Machine-learning estimates (not first-principles results).

Ag2Mn2GeO6 in No. 12; ML-r2SCAN+U; mean electron effective mass: 1.65 electron masses
GaOCl in No. 29; ML-r2SCAN+rVV10; mean electron effective mass: 0.44 electron masses
SrMg2VF8 in P2/m; ML-r2SCAN+U; mean electron effective mass: 0.56 electron masses
CeHCl2 in P63/mmc; ML-r2SCAN+rVV10; mean electron effective mass: 35 electron masses
NiZnMo2O8 in P-3m1; ML-r2SCAN+U; mean electron effective mass: 6.5 electron masses
In2CrTiO6 in No. 14; ML-r2SCAN+U; mean electron effective mass: 0.77 electron masses
C22H16Br2N6Mo4 in No. 2; ML-r2SCAN+rVV10; mean electron effective mass: 6.1 electron masses
KTlSO4 in No. 159; ML-r²SCAN; mean electron effective mass: 0.89 electron masses
Au3(NO3)2(N3) in No. 36; ML-r²SCAN; mean electron effective mass: 1.92 electron masses
Cs2Sc2TiS6 in No. 12; ML-r²SCAN; mean electron effective mass: 1.45 electron masses
K2SnAsH in No. 11; ML-r2SCAN+rVV10; mean electron effective mass: 0.227 electron masses
C6H4Cl2O2S in No. 14; ML-r2SCAN+rVV10; mean electron effective mass: 5.0 electron masses
CuAl(NO4)2 in C2/m; ML-r²SCAN; mean electron effective mass: 5.7 electron masses
Cs2ZrSe3 in No. 63; ML-r2SCAN+rVV10; mean electron effective mass: 0.73 electron masses
Ba2HfSnO6 in P4/mmm; ML-r²SCAN; mean electron effective mass: 0.36 electron masses
EuYO3 in R-3; ML-HSE06 with spin-orbit coupling where it matters, over all directions; mean electron effective mass: 11.2 electron masses
Li2Zn5TiS8 in No. 81; ML-r²SCAN; mean electron effective mass: 3.1 electron masses
Cs3Ta2NbO9 in No. 62; ML-r2SCAN+rVV10; mean electron effective mass: 1.25 electron masses
Sr2ThSe4 in No. 11; ML-r2SCAN+rVV10; mean electron effective mass: 0.65 electron masses
V8Ag2H13SBr3O9 in No. 2; ML-r2SCAN+rVV10; mean electron effective mass: 6.9 electron masses
SnBaI4 in No. 12; ML-r2SCAN+rVV10; mean electron effective mass: 0.49 electron masses
Si2Se in Ama2; ML-r2SCAN+rVV10; mean electron effective mass: 0.29 electron masses
Gd2MnF8 in No. 12; ML-r2SCAN+U; mean electron effective mass: 21.9 electron masses
CaCd2Sb2 in No. 164; ML-r²SCAN; mean electron effective mass: 0.167 electron masses